GdAuGe2 [Immm] by ML-r2SCAN meta-GGA => vt 2.1 km s⁻¹
Ti3Hg2Mg [P42/mcm] by ML-r2SCAN meta-GGA => vt 2.3 km s⁻¹
La2Ga2CGe2 [C2/m] by ML-r2SCAN meta-GGA => vt 2.6 km s⁻¹
CFe6Sb6 [P6/mmm] by ML-r2SCAN meta-GGA => vt 2.5 km s⁻¹
LaCd [Pm-3m] by ML-r2SCAN meta-GGA => vt 1.7 km s⁻¹
MgZr12NbGa4 [C2/m] by ML-r2SCAN meta-GGA => vt 2.5 km s⁻¹
GaAsCuAl [P-3m1] by ML-r2SCAN meta-GGA => vt 2.8 km s⁻¹
LuF3 [Pnma] by ML-r2SCAN meta-GGA => vt 2.7 km s⁻¹
ZrTi7BeSi16Ni7 [C2/m] by ML-r2SCAN meta-GGA => vt 4.5 km s⁻¹
La5Si2BO13 [Pm] by ML-r2SCAN meta-GGA => vt 3.1 km s⁻¹
PdBiAs2 [C2/m] by ML-r2SCAN meta-GGA => vt 1.8 km s⁻¹
Ca3Mg6Cd3Te4S8 [Cm] by ML-r2SCAN+rVV10 => vt 2.2 km s⁻¹
La4Zr9Te3Ru16 [R-3m] by ML-r2SCAN meta-GGA => vt 2.4 km s⁻¹
NpSc4Ni2B24 [P4/mmm] by ML-r2SCAN meta-GGA => vt 5.4 km s⁻¹
La2ZnMnO6 [P21/m] by ML-r2SCAN meta-GGA => vt 3.2 km s⁻¹
Ca2NiRhAg4 [Amm2] by ML-r2SCAN meta-GGA => vt 1.9 km s⁻¹